Estimates, from a fitted model

ML-estimated melting point [kelvin]
B3O4Cl, 722
AlGePt, 1384
BaF3K, 1324
Cs6MgW2Br16, 806
CuZnZrS4 (I-4), 1336
CdSiWO6, 1487
GdEr, 1560
Ca0.9Sr0.1F2, 1543
Mg2Pd, 1085
La6TeO12, 2368
LaB6.07N0.02, 2965
Nd3Zn0.2Mg0.3SiS7, 1617
Br2O5, 378
Al12Ta, 1110
ScCs3F6, 1114
GaNa2, 600